AgRh$_2$S$_4$ (space group Fd$\bar{3}$m) / ML-r²SCAN / E$_{form}$: -0.5 eV/atom
CsKFe$_2$Ru$_2$O$_{12}$ (space group P6$_3$/mcm) / ML-r²SCAN / E$_{form}$: -1.2 eV/atom
Zr2InC (space group R-3m) / ML-r²SCAN / E$_{form}$: -0.8 eV/atom
BaCoAm$_2$S$_5$ (space group P2) / ML-r²SCAN / E$_{form}$: -1.8 eV/atom
SrLiDy$_4$Hg$_3$Pt$_2$ (space group R$\bar{3}$) / ML-r²SCAN / E$_{form}$: -0.8 eV/atom
Ag$_2$AsOF$_5$ (space group Imm2) / ML-r²SCAN / E$_{form}$: -1.6 eV/atom
CdHgS2 (space group Pnma) / ML-HSE06+D3 / E$_{form}$: -0.4 eV/atom
Al$_3$Te$_4$ (space group R$\bar{3}$m) / ML-r2SCAN+rVV10 / E$_{form}$: -0.4 eV/atom